Zr5Ge3 on Cd2SeTe(001); ML-r²SCAN with HSE06 band edges (remark: this method failed a lab check); electron barrier -0.1 eV
AuCu on InAs(001); ML-r²SCAN with HSE06 band edges (remark: this method failed a lab check); electron barrier -0.3 eV